Estimates for ideal, clean interfaces

At the surrogate r2SCAN+rVV10 level, Fm-3m Co2MnAl(111) on P63/mmc InGaO3(10-12) (remark: this method failed a lab check: work of separation) shows a work of separation per unit area of 2.7 J/m². At the surrogate r2SCAN+rVV10 level, orthorhombic LaRh(111) deposited on cubic NbO(100) shows a work of separation per unit area of 2.74 J/m².